Estimated by a model fitted to DFT

α-V3S (100)/cubic BaSe (100) junction by surrogate r2SCAN+rVV10 (remark: this method failed a lab check: work of separation) → work of separation 1.43 J/m2
interface between V (110) and PtCoO2 (11−20) by surrogate r2SCAN+rVV10 (remark: this method has passed no lab check, and failed one on pairs that react) → work of separation 4.65 J/m2
hexagonal AlB2 (10-11)/orthorhombic V3B4 (001) junction by surrogate r2SCAN+rVV10 → work of separation 4.54 J/m2
orthorhombic Zr3AlN (001)/Td-TaIrTe4 (001) junction by surrogate r2SCAN+rVV10 → work of separation 1.48 J/m2